tetragonal Fe2NiAl4Ta (P4mm, no. 99) | ML-r2SCAN | bare plasma frequency ω_pl: 2.94 eV
a-AsPTe (atomic ratio As:P:Te = 48:34:18) | ML-r2SCAN+rVV10 (remark: a learned potential made the glass) | ΔE_f: 0.16 eV/atom
a-GeAsTe (atomic ratio Ge:As:Te = 26:13:61) | an ML model of a learned potential | specific mass: 5.24 g cm⁻³
rhombohedral AgIn5Se8 (R-3m, no. 166) | ML-r2SCAN+rVV10 | shear modulus G: 17.7 GPa
Hf2Cu/GaN(10-10) Schottky junction | ML-r2SCAN with HSE06 band edges (remark: this method failed a lab check) | Schottky barrier height for electrons: 0.62 eV
rhombohedral Zr7B4Pt4N3 (R3, no. 146) | ML-HSE06 | estimated electronic band gap: 0.00 eV
AlP0.8125Sb0.1875/GaAs0.3125P0.6875 on GaP(110) | ML-HSE06 + SOC (remark: this method failed a lab check) | VBO (AlP0.8125Sb0.1875 relative to GaAs0.3125P0.6875): -0.04 eV
cubic Cs2RbBiF6 (Fm-3m, no. 225) | ML-HSE06 | estimated electronic band gap: 6.07 eV
tetragonal Ra8Sb5H (I-4, no. 82) | ML-r2SCAN+rVV10 | hole effective mass m_h*: 1.04 mₑ
monoclinic CoCrB2O6 (C2/c, no. 15) | ML-r2SCAN+U | compression modulus: 240 GPa
tetragonal Hf9Pd4Au (P4/mmm, no. 123) | ML-r2SCAN | compression modulus: 144 GPa
monoclinic Ag3Cr(PO4)2 (C2/m, no. 12) | ML-r2SCAN+U (remark: without LO-TO splitting) | highest-frequency Γ mode without LO–TO splitting: 1111 1/cm
hexagonal rhenium (P63/mmc, no. 194), dilute Ru dopant | ML-r2SCAN | enthalpy of solution from the pure element: -0.37 eV
monoclinic LiCrPO4 (P21/m, no. 11) | ML-r2SCAN+U and HSE06 | ε(0): 7.5
monolayer InSe on Cd(10-10) | ML-r2SCAN+rVV10 with HSE06 band edges (remark: this method failed a lab check) | Schottky barrier height for electrons: 0.14 eV
monoclinic C11H11F2NO3 (P21, no. 4) | ML-HSE06 | estimated electronic band gap: 4.75 eV